According to ML-r2SCAN+rVV10 with HSE06 band edges, a film of HfS2(0001) on Ta2O5(100) has a band offset CBM(HfS2) − CBM(Ta2O5) of -0.9 eV. According to ML-r2SCAN meta-GGA, Zr4SeC2As (P-6m2) has a Poisson's coefficient ν of 0.23.